Machine-learning estimates, not calculations

surrogate r2SCAN+rVV10 gives cubic Co₂MnGe(100) on a hexagonal NbN(101̄0) substrate an interfacial work of separation of 3.66 J/m². surrogate r2SCAN+rVV10 gives trigonal Ta₂C(011̄1) on a hexagonal Dy(0001) substrate an interfacial work of separation of 3.06 J/m². surrogate r2SCAN+rVV10 gives orthorhombic Pd₇Se₄(010) on a trigonal CaSb₂O₆(101̄1) substrate (remark: this method failed a lab check: work of separation) an interfacial work of separation of 0.95 J/m². surrogate r2SCAN+rVV10 gives orthorhombic V₂MoO₈(010) on an orthorhombic Bi₂GeO₅(100) substrate an interfacial work of separation of 0.68 J/m². surrogate r2SCAN+rVV10 gives the TiAl(101)/rutile-type SiO₂(100) interface (remark: this method failed a lab check: a work of adhesion's change between two substrates) an interfacial work of separation of 0.83 J/m². surrogate r2SCAN+rVV10 gives P2/c GdTaO4(010) on I41/amd TiO2(101) an interfacial work of separation of 0.99 J/m². surrogate r2SCAN+rVV10 predicts that cubic Li(100) on a tetragonal NbIr(101) substrate has an interfacial work of separation of 2.04 J/m². surrogate r2SCAN+rVV10 gives orthorhombic ZrSi(001) on a cubic ScPdSb(110) substrate (remark: this method failed a lab check: work of separation) an interfacial work of separation of 2.04 J/m². surrogate r2SCAN+rVV10 predicts that the Pb(111)/La₂O₃(0001) interface (remark: this method failed a lab check: a work of adhesion's change between two substrates) has an interfacial work of separation of 0.42 J/m². surrogate r2SCAN+rVV10 predicts that triclinic HfZrO₄(001) [baddeleyite (001)] on a rhombohedral MgTiO₃(011̄2) substrate has an interfacial work of separation of 2.75 J/m². surrogate r2SCAN+rVV10 gives hexagonal Mg(0001) on a tetragonal ZrH₂(101) substrate an interfacial work of separation of 1.61 J/m². surrogate r2SCAN+rVV10 predicts that cubic LaTe(100) on a tetragonal Hf₃Te₂(001) substrate has an interfacial work of separation of 0.63 J/m². surrogate r2SCAN+rVV10 gives orthorhombic ScAlN₂(010) [wurtzite (10-10)] on a cubic LiCl(100) substrate an interfacial work of separation of 0.91 J/m². surrogate r2SCAN+rVV10 predicts that cubic ZrRu(110) on a tetragonal NbIr(100) substrate has an interfacial work of separation of 4.78 J/m². surrogate r2SCAN+rVV10 predicts that tetragonal Sr₃Ti₂O₇(001) on a tetragonal Ba₂ZrS₄(001) substrate has an interfacial work of separation of 0.54 J/m². surrogate r2SCAN+rVV10 predicts that P4/nmm ZrSiSe(001) on Fm-3m Co2FeAl(100) has an interfacial work of separation of 1.79 J/m².